formula & symmetry & case & functional & remark & result \\
\hline
tetragonal ordered Mg$_{0.5}$Hg$_{0.5}$SiAs$_2$ & I$\bar{4}$ & interstitial Au atom (Au$_{i}$) & an ML model of the study of a defect (r2SCAN, against HSE06's band edges) & further charges may be stable & defect formation energy at mid-gap under the most favorable growth conditions 1.48 eV \\
H4C5SN & Pmn21 & - & ML-r2SCAN+rVV10 & - & average electron effective mass 3.5 m0 \\
YInSe3/CaGeO3 on KTaO3(001) & - & - & an ML model of a dielectric-dependent hybrid + spin-orbit coupling & this method failed a lab check & valence band lineup (YInSe$_3$ measured from CaGeO$_3$) 0.41 eV \\
cubic ordered Cd$_{0.75}$Zn$_{0.25}$Te & P$\bar{4}$3m & antisite Te on the Cd sublattice (Te$_{Cd}$) & ML-r2SCAN+rVV10 with HSE06 band edges & further charges may be stable & (0/+) donor level above the valence band 0.47 eV \\
monoclinic AlVO$_4$ & P2$_1$/c & interstitial vanadium & ML-DD-RSH-CAM & further charges may be stable & acceptor ionization energy (-/0) 4.94 eV \\
DyNiSb(110) on a HfS$_2$(0001) substrate & - & - & ML-r2SCAN+rVV10 with HSE06 band edges & 4f levels left out & valence band lineup (DyNiSb measured from HfS$_2$) 1.43 eV \\
triclinic PdSnF$_6$ & P$\bar{1}$ & at 300 K & ML-r2SCAN meta-GGA & - & κ$_L$ (isotopically pure) 4.3 W/(m·K) \\
orthorhombic ordered Mg$_{0.25}$Zn$_{0.75}$Te & Pmn2$_1$ & at 300 K & ML-r2SCAN+rVV10 & - & κ$_L$ (isotopically pure) 11.4 W/(m·K) \\
orthorhombic Zr$_4$InN$_2$ & Cmcm & - & ML-r2SCAN meta-GGA & - & bulk elastic modulus 163 GPa \\
tetragonal Fe & I4$_1$/amd & Hf in dilute solid solution & ML-r2SCAN meta-GGA & - & dissolution energy from the elemental solute 0.26 eV \\
amorphous antimony-tellurium-selenium (3 at.% Sb, 67 at.% Te and 30 at.% Se) & - & - & ML-r2SCAN+rVV10 & a learned potential made the glass & Young modulus 17.9 GPa \\
LaNi3 on AlGaN2(0001) & - & - & ML-r2SCAN with HSE06 band edges & this method failed a lab check & n-type SBH 1.06 eV \\
a-Ti$_{15}$Ge$_{14}$Si$_{3.3}$Hf$_1$O$_{66.7}$ & - & - & ML-r2SCAN meta-GGA & a learned potential made the glass & DC dielectric constant 11.6 \\
InAtBr2 & C2/m & - & ML-r2SCAN+rVV10 & - & average electron effective mass 0.42 m0 \\
orthorhombic La$_{11}$Pt$_4$Zn$_9$ & Cmmm & - & ML-r2SCAN meta-GGA & - & E$_{form}$ -0.63 eV atom⁻¹ \\
tetragonal Na$_3$ScIn$_5$Ag$_2$ & P4/mmm & - & ML-r2SCAN meta-GGA & - & Drude plasma frequency 4.47 eV \\
hexagonal Zn$_2$Pd$_3$O$_8$ & P6$_3$mc & - & ML-r2SCAN+U & without LO-TO splitting & highest phonon wavenumber at q = 0 (without LO–TO splitting) 672 cm⁻¹ \\
monoclinic CaGeSiO$_5$ & C2/c & Al at the Si position (Al$_{Si}$) & ML-HSE06 hybrid DFT & further charges may be stable & acceptor ionization energy (-/0) 0.93 eV \\
OsTi/a-SiO$_2$ interface & - & - & ML-r2SCAN meta-GGA & a learned potential made the glass & unrelaxed interfacial separation energy per unit area 2.44 J/m^2 \\
tetragonal HfB$_4$C$_2$ & I4/mmm & - & ML-r2SCAN meta-GGA & - & E$_{form}$ -0.24 eV atom⁻¹ \\
Mo solute in Pd at 650 K & - & - & ML-r2SCAN meta-GGA & - & Gibbs free energy of grain boundary segregation -0.17 eV \\
tetragonal Rb$_3$ZnH$_5$ & I4/mcm & - & ML-r2SCAN meta-GGA & - & high-frequency dielectric constant 2.82 \\
tetragonal YOI & P4/nmm & - & ML-r2SCAN+rVV10 & - & E$_{form}$ -3.06 eV atom⁻¹ \\
orthorhombic Eu(SeO$_3$)Cl & Pnma & - & ML-r2SCAN meta-GGA & - & static ε$_r$ 9.7 \\